Estimated by a model fitted to DFT

With estimated r2SCAN+rVV10, we obtain for the orthorhombic RuB$_2$ (110)/trigonal TiTe$_2$ (0001) interface a separation work of 0.8 J m⁻².
With estimated r2SCAN+rVV10, we obtain for the cubic Laves phase ScNi$_2$ (100)/cubic Lu$_2$Ti$_2$O$_7$ (100) interface (remark: this method failed a lab check: work of separation) a separation work of 2.7 J m⁻².
Calculations on the α-Ti$_2$Se (110)/body-centered cubic Nb (110) interface with estimated r2SCAN+rVV10 yield a separation work of 3.5 J m⁻².
Calculations on Cmcm YGe3(010) on R-3m Sb(01-15) with estimated r2SCAN+rVV10 yield a separation work of 1.6 J m⁻².
With estimated r2SCAN+rVV10, we obtain for CuAu(101) on Al-ended Ti3AlC2(0001) (312 MAX structure) (remark: this method has passed no lab check, and failed one on pairs that react) an ideal work of separation (W$_{sep}$) of 2.9 J m⁻².
Calculations on the hexagonal Sc$_5$Si$_3$ (10$\bar{1}$0)/hexagonal Hf$_5$Ge$_3$ (10$\bar{1}$1) interface with estimated r2SCAN+rVV10 yield a separation work of 3 J m⁻².
Calculations on the HfO$_2$ (001) [Pbca]/NaCl-type TbN (100) interface with estimated r2SCAN+rVV10 yield a separation work of 2 J m⁻².
Calculations on Pnnm FeP2(010) on Fm-3m Na2Te(110) with estimated r2SCAN+rVV10 yield a separation work of 0.5 J m⁻².
With estimated r2SCAN+rVV10, we obtain for the anti-ThCr2Si2-type Gd$_2$BiO$_2$ (001)/triclinic CaGe$_2$O$_5$ (010) interface (remark: this method failed a lab check: work of separation) a separation work of 2.2 J m⁻².
With estimated r2SCAN+rVV10, we obtain for the cubic ThO$_2$ (110)/rhombohedral Ba$_2$NF (10$\bar{1}$4) interface a separation work of 1.3 J m⁻².
With estimated r2SCAN+rVV10, we obtain for I4/mmm Pa(110) on Fm-3m CoSi2(110) a separation work of 4 J m⁻².
With estimated r2SCAN+rVV10, we obtain for P21/m Nb2Se3(10-1) on Im-3m Li(100) a separation work of 1.6 J m⁻².
With estimated r2SCAN+rVV10, we obtain for Pb(001) on Sb2O3(100) (valentinite structure) (remark: this method failed a lab check: a work of adhesion's change between two substrates) an ideal work of separation (W$_{sep}$) of 0.2 J m⁻².
Calculations on the orthorhombic MgSiN$_2$ (100)/orthorhombic Sr$_2$Si (010) interface with estimated r2SCAN+rVV10 yield a separation work of 1.7 J m⁻².
Calculations on the fcc Cu (100)/NaCl-type LaBi (100) interface with estimated r2SCAN+rVV10 yield a separation work of 1.7 J m⁻².
Calculations on the trigonal Sc$_2$C (01$\bar{1}$1)/monoclinic CuAl (10$\bar{1}$) interface with estimated r2SCAN+rVV10 yield a separation work of 2.7 J m⁻².
With estimated r2SCAN+rVV10, we obtain for F-43m ZnTe(100) on Pm-3m BaZrO3(110) a separation work of 0.8 J m⁻².
Calculations on the hexagonal close-packed Os (10$\bar{1}$1)/hexagonal CaAgAs (10$\bar{1}$0) interface with estimated r2SCAN+rVV10 (remark: this method failed a lab check: work of separation) yield a separation work of 3 J m⁻².
With estimated r2SCAN+rVV10, we obtain for Pmc21 ScAlN2(010) [wurtzite (10-10)] on Fddd RuAl2(001) a separation work of 2.2 J m⁻².
Calculations on Pnma PtSi(101) on Pm-3m VTc(111) with estimated r2SCAN+rVV10 yield a separation work of 4.2 J m⁻².
Calculations on the trigonal Ni$_2$In$_3$ (01$\bar{1}$1)/hexagonal GaN (10$\bar{1}$0) interface with estimated r2SCAN+rVV10 (remark: this method failed a lab check: work of separation) yield a separation work of 1.5 J m⁻².
Calculations on the trigonal La$_2$O$_2$S (01$\bar{1}$1)/cubic SrTiO$_3$ (100) interface with estimated r2SCAN+rVV10 yield a separation work of 1.4 J m⁻².
Calculations on Cmcm Zr3AlN(001) on Pnma PtSi(011) with estimated r2SCAN+rVV10 yield a separation work of 3.4 J m⁻².
With estimated r2SCAN+rVV10, we obtain for the hexagonal Nb$_2$GaC (0001)/cubic CdS (111)A interface (remark: this method failed a lab check: work of separation) a separation work of 3 J m⁻².